# Properties predicted by machine learning for real and hypothetical materials

Formula	Space group	System	Theory	Remark	(0/+) thermodynamic transition level above the valence band edge [eV]
ThIn₂ZnP₄	I4̄2m, No. 121	Al replacing Zn (AlZn)	ML-r2SCAN with HSE06 band edges	further charges may be stable	1.47
AlMg₂AgS₄	I4̄2m, No. 121	Mg-on-Al antisite defect (MgAl)	ML-r2SCAN with HSE06 band edges	further charges may be stable	0.34
VYO₄	I4₁/a, No. 88	H interstitial (Hᵢ)	ML-DD-RSH-CAM	further charges may be stable	2.65
SrK₂P₄O₁₂	I4̄, No. 82	Sm replacing Sr (SmSr)	ML-HSE06	further charges may be stable; 4f levels left out	6.73